Estimates for ideal, clean interfaces

At the ML-estimated r2SCAN+rVV10 level, P63/mmc Zr2InN(10-10) on Fm-3m NiSi2(111) shows a work of separation W_sep of 1.9 J m⁻².
At the ML-estimated r2SCAN+rVV10 level, Pm-3m Ti3AlN(100) on Pnma Sb2Se3(101) (remark: this method failed a lab check: work of separation) shows a work of separation W_sep of 1.57 J m⁻².
According to ML-estimated r2SCAN+rVV10, cubic Ge(111)/cubic HgF₂(111) has a work of separation W_sep of 1.73 J m⁻².
At the ML-estimated r2SCAN+rVV10 level, P21/c La2SiO5(010) on Cmce KO(010) shows a work of separation W_sep of 0.8 J m⁻².
According to ML-estimated r2SCAN+rVV10, Pm-3m CsHgF3(100) on P-3m1 BaMg2Sb2(10-11) has a work of separation W_sep of 2.26 J m⁻².
At the ML-estimated r2SCAN+rVV10 level, B2 NdZn(110)/orthorhombic Ca₂SiO₄(010) (remark: this method failed a lab check: work of separation) shows a work of separation W_sep of 1.25 J m⁻².
According to ML-estimated r2SCAN+rVV10, cubic PbSe(111)/orthorhombic LaAsTe(001) has a work of separation W_sep of 1.27 J m⁻².
According to ML-estimated r2SCAN+rVV10, cubic ZrIr₃(111)/hexagonal GaS(0001) (remark: this method failed a lab check: work of separation) has a work of separation W_sep of 1.18 J m⁻².
According to ML-estimated r2SCAN+rVV10, orthorhombic Ir₂Si(001)/cubic PbTe(100) (remark: this method failed a lab check: work of separation) has a work of separation W_sep of 1.66 J m⁻².
According to ML-estimated r2SCAN+rVV10, tetragonal Ba₂PbO₄(110)/rhombohedral LiCoO₂(0001) has a work of separation W_sep of 1.16 J m⁻².
At the ML-estimated r2SCAN+rVV10 level, trigonal Ti₂O(0001)/hexagonal Nb₄AlC₃(0001) shows a work of separation W_sep of 4.62 J m⁻².
At the ML-estimated r2SCAN+rVV10 level, B2 YbIn(110)/monoclinic ZnSiO₃(100) (remark: this method failed a lab check: work of separation) shows a work of separation W_sep of 2.79 J m⁻².